# Values estimated by a neural network for known or invented materials (not first-principles results)

When Ga0.375Al0.625As/Zn0.5Cd0.5Se0.25Te0.75, (110) orientation, at the in-plane lattice constant of InP is calculated with ML-HSE06 + SOC (remark: this method failed a lab check), the valence band lineup (Al0.625Ga0.375As measured from Zn0.5Cd0.5Se0.25Te0.75) is -0.20 eV.

We ran ML-HSE06 + SOC on Si0.75Ge0.21875Sn0.03125/Ge0.1875Si0.8125, (110) orientation, at the in-plane lattice constant of Si0.875Ge0.125 (remark: this method failed a lab check) and found that its valence band lineup (Si0.75Ge0.21875Sn0.03125 measured from Si0.8125Ge0.1875) is 0.17 eV.

We ran ML-HSE06 + SOC on In0.75Ga0.25As/In0.5Ga0.5As0.875P0.125 on CdSe0.75Te0.25(110) (remark: this method failed a lab check) and found that its valence band lineup (In0.75Ga0.25As measured from In0.5Ga0.5As0.875P0.125) is -0.05 eV.

When In0.25Ga0.75As0.1875Sb0.8125/In0.375Al0.625As0.875Sb0.125, (001) orientation, at the in-plane lattice constant of GaSb is calculated with ML-HSE06 + SOC (remark: this method failed a lab check), the valence band lineup (In0.25Ga0.75As0.1875Sb0.8125 measured from In0.375Al0.625As0.875Sb0.125) is 0.54 eV.

We ran ML-HSE06 + SOC on In0.625Ga0.375As0.9375P0.0625/Ga0.75In0.25As, (001) orientation, at the in-plane lattice constant of InP (remark: this method failed a lab check) and found that its valence band lineup (In0.625Ga0.375As0.9375P0.0625 measured from In0.25Ga0.75As) is -0.09 eV.

When In0.9375Al0.0625As0.9375Sb0.0625/InP on InP(001) is calculated with ML-HSE06 + SOC (remark: this method failed a lab check), the valence band lineup (In0.9375Al0.0625As0.9375Sb0.0625 measured from InP) is 0.64 eV.

When Al0.875In0.125Sb/In0.5Al0.5As0.625Sb0.375, (001) orientation, at the in-plane lattice constant of AlP is calculated with ML-HSE06 + SOC (remark: this method failed a lab check), the valence band lineup (In0.125Al0.875Sb measured from In0.5Al0.5As0.625Sb0.375) is 0.33 eV.

When AlP0.25As0.75/Al0.1875Ga0.8125As0.5P0.5, (001) orientation, at the in-plane lattice constant of InP is calculated with ML-HSE06 + SOC (remark: this method failed a lab check), the valence band lineup (AlAs0.75P0.25 measured from Al0.1875Ga0.8125As0.5P0.5) is -0.40 eV.